Learned estimates of DFT results for materials that may not exist

Within ML-r2SCAN+rVV10, amorphous As50Te35Se15 (remark: a learned potential made the glass) is found to have a formation energy of 0.1 eV/atom. Si0.38Ta0.34Zr0.28O2.17 glass was studied in ML-r2SCAN+rVV10 (remark: a learned potential made the glass), where its formation energy equals -3.1 eV/atom. Bi0.47Ge0.35La0.18O1.675 glass was studied in ML-r2SCAN+rVV10 (remark: a learned potential made the glass), where its formation energy equals -1.9 eV/atom. Within ML-r2SCAN+rVV10, Pb0.39Si0.19Se0.11S0.31 glass (remark: a learned potential made the glass) is found to have a formation energy of -0.4 eV/atom. Al0.76P0.24O1.74 glass was studied in ML-r2SCAN+rVV10 (remark: a learned potential made the glass), where its formation energy equals -3.0 eV/atom. Sc0.58Ta0.42O1.92 glass was studied in ML-r2SCAN+rVV10 (remark: a learned potential made the glass), where its formation energy equals -3.5 eV/atom. Within ML-r2SCAN+rVV10, Sn0.83Ge0.12In0.05O1.98 glass (remark: a learned potential made the glass) is found to have a formation energy of -1.7 eV/atom. amorphous Ta61Ti17La12Nb10 oxide was studied in ML-r2SCAN+rVV10 (remark: a learned potential made the glass), where its formation energy equals -3.2 eV/atom. Within ML-r2SCAN+rVV10, Si0.34Te0.34Se0.32 glass (remark: a learned potential made the glass) is found to have a formation energy of -0.2 eV/atom. amorphous Hf46Zr42Bi12 oxide was studied in ML-r2SCAN+rVV10 (remark: a learned potential made the glass), where its formation energy equals -3.5 eV/atom. Hf0.89Sc0.09Zr0.02O1.96 glass was studied in ML-r2SCAN+rVV10 (remark: a learned potential made the glass), where its formation energy equals -3.7 eV/atom. Within ML-r2SCAN+rVV10, amorphous Ca62Nb38 oxynitride with 15% N (remark: a learned potential made the glass) is found to have a formation energy of -2.9 eV/atom. Within ML-r²SCAN, amorphous Ta82Hf18 (remark: a learned potential made the glass) is found to have a formation energy of 0.2 eV/atom. Na0.55Y0.21Si0.16Hf0.08O1.07 glass was studied in ML-r2SCAN+rVV10 (remark: a learned potential made the glass), where its formation energy equals -2.9 eV/atom. Ge0.12Sb0.32S0.56 glass was studied in ML-r2SCAN+rVV10 (remark: a learned potential made the glass), where its formation energy equals -0.2 eV/atom. Hf0.74Sr0.13Y0.13O1.805 glass was studied in ML-r2SCAN+rVV10 (remark: a learned potential made the glass), where its formation energy equals -3.7 eV/atom.